formula, symmetry, method, estimated band gap [eV]
triclinic Hf₁₅TcO₃₂, P1̄, ML-HSE06, 3.6